# Surrogate-model predictions for known or invented materials (not simulated directly)

Compound & Symmetry & System & Method & Remark & Result \\
\hline
P21/c MoO2(10-1) on P63mc InN(10-10) & - & - & ML-r²SCAN+rVV10 with HSE06 band edges & this method failed a lab check & ΦBn -0.67 eV \\
70Al2O3-21La2O3-9B2O3 glass (mol%) & - & - & ML-r²SCAN & a learned potential made the glass & static relative permittivity 11.7 \\
orthorhombic ordered Ba0.5Ca1.5GaNbO6 & Ibam & (010) slab & ML-r²SCAN & - & surface energy 1.24 J/m² \\
NdAg3Te3 & R-3 & Zr on Nd's site, in the growth that favours it most & ML-r²SCAN+rVV10 with HSE06 band edges & further charges may be stable & energy of defect formation with the Fermi level at the gap centre 1.06 eV \\